Rough figures, taken from calculations and perturbed at random

## wurtzite GaN (P63mc), S on the N sublattice and one Fe atom in place of a host Ga atom on neighbouring sites
approximate HSE06 results
complex binding energy for total charge +1: -0.3 eV

## wurtzite AlN, B on Al's site next to Y on Al's site
approximate HSE06 results
binding energy (positive if they attract) (B_Al(0) + Y_Al(0) → B_Al–Y_Al(0)): 0.43 eV

## 3C-GaP, Zn on the Ga sublattice adjacent to a vacancy left by a missing Ga atom
approximate HSE06 results
remark: Zn_Ga–v_Ga can rearrange into a lower defect
ε(-3/-4) above the valence band maximum: 1.58 eV

## α-Al2O3, Cl at an O site paired with interstitial O
approximate HSE06 results
remark: Cl_O–O_i(+5) can rearrange into a lower defect; Cl_O–O_i(+5) has rearranged away from the named sites; Cl_O–O_i(+5) may not be converged; the host may rearrange around O_i(+2)
binding energy (positive if they attract) (Fermi level at the valence band's top): 0.16 eV

## tetragonal rutile SnO2, nearest-neighbour pair of N at a site normally held by O and a single F atom replacing O
approximate HSE06 results
charge-neutral pair binding energy: 1.13 eV

## diamond, Mg replacing a C atom beside B on the C site
approximate HSE06 results
binding energy (positive if they attract) (Fermi level at mid-gap): 0.35 eV

## germanium, Al_Ge-O_i pair
approximate HSE06 results
binding energy (positive if they attract) (Al_Ge(-1) + O_i(0) → Al_Ge–O_i(-1)): 0.54 eV

## Y2O3, 0 state of Fe on interstitial sites, bixbyite, unpaired electrons: 2
approximate r2SCAN results
hopping barrier for long-range diffusion (in all three dimensions): 1.12 eV

## bixbyite In2O3, N on O's site next to W on In's site
approximate HSE06 results
remark: the host may rearrange around N_O–W_In(+5); N_O–W_In(+5) may not be converged
stabilization energy of the pair in N_O(+2) + W_In(+3) → N_O–W_In(+5): -1.79 eV

## baddeleyite-type HfO2, Sc replacing a Hf atom beside Mg at a Hf site
approximate HSE06 results
remark: the host may rearrange around Mg_Hf(+1)
fixed-charge binding energy for Mg_Hf(+1) + Sc_Hf(-1) → Mg_Hf–Sc_Hf(0): 0.4 eV

## ceria (CeO2) (Fm-3m), Sc substituting for Ce
approximate HSE06 results
remark: the host may rearrange around Sc_Ce(+1)
ε(+1/-1) − E_V: 0.76 eV

## silicon, complex of Ga occupying one Si site and interstitial Ni at nearest-neighbour separation
approximate HSE06 results
remark: at or just beyond a band edge in HSE06
thermodynamic +1/0 level above the valence band: 0.01 eV

## alpha-quartz SiO2 (P3221), complex of aluminum in place of one silicon atom and magnesium replacing a silicon atom
approximate HSE06 results
remark: the host may rearrange around Al_Si–Mg_Si(+2); the host may rearrange around Mg_Si(+1); a lower state of Mg_Si(+1) may be missing
binding energy (positive if they attract) (Al_Si(+1) + Mg_Si(+1) → Al_Si–Mg_Si(+2)): 2.09 eV

## SiGe (F-43m), migration of interstitial carbon, ordered zinc-blende, charge 0
approximate HSE06 results
kinetic barrier to long-range diffusion (in all three dimensions): 1.23 eV

## hexagonal La2O3, Ge_La substitutional defect in the first coordination shell of a vacancy on the O sublattice
approximate HSE06 results
neutral complex dissociation energy: 1.53 eV

## 4H-SiC (P63mc), B on C's site next to a vacancy of Si
approximate HSE06 results
remark: B_C–v_Si(0) can rearrange into a lower defect; B_C–v_Si can rearrange into a lower defect
+3/0 transition level relative to the CBM (downward): 2.35 eV

## bulk 2H-MoS2, complex of Cl in place of one S atom and a W_Mo substitution
approximate HSE06 results
thermodynamic +1/0 level above the valence band: 0.93 eV

## Hf0.5Zr0.5O2 in hafnia's polar orthorhombic form, with Hf and Zr in alternate (001) planes, C_O-Y_Zr complex
approximate HSE06 results
(-2/-3) level measured from the valence band maximum: 3.48 eV

## CdTe (F-43m), Mg interstitial with charge +2, zinc-blende
approximate r2SCAN results
long-range migration barrier (in all three dimensions): 0.46 eV

## monoclinic ZrO2 (P21/c), Sc at a site normally held by Zr and C occupying one O site on neighbouring sites
approximate HSE06 results
binding energy associated with C_O(+2) + Sc_Zr(-1) → C_O–Sc_Zr(+1): 0.76 eV

## MgO, Zr interstitial [+4], rock-salt
approximate r2SCAN results
remark: 1 of the search's elastic bands or relaxations gave no result, which could hide a lower path; r2SCAN's barrier changed by -0.43 eV from the smaller supercell to the larger, so it may not be converged in the cell's size
rate-limiting migration barrier (in all three dimensions): 3.42 eV

## rhombohedral LaAlO3 (R-3c), nearest-neighbor pair of substitutional N on the O sublattice and a N_O substitution
approximate HSE06 results
ε(+2/+1) measured down from the conduction band edge: 3.24 eV

## CaF2 (Fm-3m), vacancy of Ca next to a vacancy of F
approximate HSE06 results
remark: the host may rearrange around v_Ca–v_F(+2); a lower state of v_Ca–v_F(+2) may be missing; the host may rearrange around v_Ca–v_F(+1)
transition level above valence band (+2/+1): 0.12 eV

## h-BN (P63/mmc), B_N substitutional defect with Al on the B sublattice as its nearest neighbour
approximate HSE06 results
remark: some electrons of Al_B(-2) may be the host's own
binding energy with the Fermi level at the conduction band's bottom: -0.04 eV

## YOF (R-3m), Co_i in charge state +1, rhombohedral, unpaired electrons: 2
approximate r2SCAN results
remark: In r2SCAN the search met a form with two or more host atoms on other elements' sites, 1.6 eV under the path's top
migration energy (within the (0 0 1) plane): 1.99 eV

## zinc-blende AlAs (F-43m), single O atom replacing As as a nearest neighbour of interstitial H
approximate HSE06 results
binding energy for O_As(+1) + H_i(-1) → O_As–H_i(0): 2.18 eV

## cubic Sc2O3, N substituting for O adjacent to the Si-on-Sc substitution
approximate HSE06 results
thermodynamic +5/+4 level above the valence band: 0.99 eV

## HfSiO4 (I41/amd), Ti_Hf substitution next to an extra, interstitial H atom
approximate HSE06 results
location of ε(0/-2) above the valence band edge: 5.41 eV

## InGaZnO4 (P2/m), Zn_Ga-V_In pair, an ordered alloy
approximate HSE06 results
remark: Zn_Ga–v_In(+1) can rearrange into a lower defect; the host may rearrange around Zn_Ga–v_In(+1); a lower state of Zn_Ga–v_In(+1) may be missing; Zn_Ga–v_In can rearrange into a lower defect; the host may rearrange around v_In(0)
pair binding energy at total charge +1: 0.91 eV

## α-quartz GeO2 (P3121), V_Ge-V_O pair
approximate HSE06 results
remark: the host may rearrange around v_Ge–v_O(-4); v_Ge–v_O(-4) may not be converged; v_Ge–v_O can rearrange into a lower defect
thermodynamic -2/-4 level above the valence band: 5.12 eV

## zinc-blende GaAs, 1NN complex of the As monovacancy with one C atom in place of a host As atom
approximate HSE06 results
remark: v_As can rearrange into a lower defect
reaction energy gain for C_As(-1) + v_As(+1) → C_As–v_As(0): 0.7 eV

## β-Ga2O3, single S atom replacing O next to Ti on the Ga sublattice
approximate HSE06 results
complex binding energy for total charge +3: -0.82 eV